Estimated by a model fitted to DFT

formula	functional	remark	work of separation W_sep [J/m^2]
P6/mmm AlB₂(101̄2) with a Fm3̄m ErSb(100) overlayer	ML-r²SCAN+rVV10	-	1.63
Li(110) bonded to Ta₃N₅(110)	ML-r²SCAN+rVV10	this method failed its lab check	1.67
Fm-3m La(110) on I4/mmm WSi2(101)	ML-r²SCAN+rVV10	-	3.09
Pnma TiSi(001) on P63/mmc La(0001)	ML-r²SCAN+rVV10	-	2.69
Fm3̄m Rb₂PbCl₆(110) with a Pm3̄m YbIn(110) overlayer	ML-r²SCAN+rVV10	this method failed a lab check: work of separation	2.37
Pm3̄m Na₃OCl(110) with a Fd3̄m MgSc₂S₄(110) overlayer	ML-r²SCAN+rVV10	-	1.05
Pm-3m TlBr(110) on P63/mmc WSe2(0001)	ML-r²SCAN+rVV10	-	0.32
Fm-3m Ca(110) on C2/c SrGa4O7(110)	ML-r²SCAN+rVV10	this method failed a lab check: work of separation	2.27